Neural-network predictions for materials that may not exist (not simulated directly):

When Al2Te2Se [Cmc21, No. 36] is calculated with ML-r2SCAN meta-GGA, the energy offset of the second conduction band from the first is 0.17 eV.

We ran ML-r2SCAN+rVV10 on C4H12N2O13Ca2 [P-1, No. 2] and found that its energy offset of the second conduction band from the first is 0.03 eV.

We ran ML-r2SCAN+rVV10 on AcSnS3 [P-31m, No. 162] and found that its energy offset of the second conduction band from the first is 1.00 eV.

When C26H32Cd2N6O12 [P-1, No. 2] is calculated with ML-r2SCAN+rVV10, the energy offset of the second conduction band from the first is 0.09 eV.